A fitted model's guesses for possibly hypothetical materials.

CrLaMoO₈Te [Imm2], Oᵢ defect by ML-r2SCAN with HSE06 band edges (remark: further charges may be stable) → (0/+) donor level above the valence band 1.06 eV
amorphous hafnium lanthanum scandium oxynitride (La/(Hf+La+Sc) = 0.33, Sc/(Hf+La+Sc) = 0.31, N/(N+O) = 0.08) by ML-r2SCAN with HSE06's shift (remark: a learned potential made the glass; this method failed a lab check) → estimated E_Tauc 4.21 eV
Ga₄In₂S₉ [Cmc2₁] by ML-r2SCAN+rVV10 → electron effective mass 0.29 m0
Sb(BF4)F4 [Cmcm], neutral B vacancy, B-rich by ML-r2SCAN+rVV10 → ΔEf 12.93 eV